Machine-learning estimates, not calculations

{"formula": "monoclinic HfO2", "case": "W_Hf-Be_i complex", "xc": "ML-predicted HSE06", "neutral binding energy [eV]": 0.47}
{"formula": "4H-SiC", "sg": "P63mc", "case": "N_i interstitial beside a Pt_C substitution", "xc": "ML-predicted HSE06", "stabilization energy of the pair in Pt_C(-1) + N_i(-1) → Pt_C–N_i(-2) [eV]": 0.88}